compound & functional & remark & energy of formation [eV per atom] \\
\hline
amorphous hafnium niobium titanium oxide (Nb/(Hf+Nb+Ti) = 0.36, Ti/(Hf+Nb+Ti) = 0.09) & ML-r2SCAN+rVV10 & a learned potential made the glass & -3.36 \\
amorphous Mo–Ta–B–P alloy (35 at.% Mo, 29 at.% Ta, 21 at.% B and 15 at.% P) & ML-DFT-r2SCAN & a learned potential made the glass & -0.26 \\
amorphous Ge49Ga44Si7 oxide & ML-r2SCAN+rVV10 & a learned potential made the glass & -1.89 \\
a-Al–N (59 at.% Al and 41 at.% N, mass density 2.540 g cm⁻³) & ML-r2SCAN+rVV10 & a learned potential made the glass & -1.27 \\
a-HfLaBON (26 at.% Hf, 9.7 at.% La, 3.1 at.% B, 41 at.% O and 20.2 at.% N) & ML-r2SCAN+rVV10 & a learned potential made the glass & -2.98 \\
a-Sb–P (12 at.% Sb and 88 at.% P) & ML-r2SCAN+rVV10 & a learned potential made the glass & 0.10 \\
amorphous Al57Si23Zn20 oxide & ML-r2SCAN+rVV10 & a learned potential made the glass & -2.87 \\
a-Si–As–Sb–S (21 at.% Si, 32 at.% As, 29 at.% Sb and 18 at.% S) & ML-r2SCAN+rVV10 & a learned potential made the glass & -0.05 \\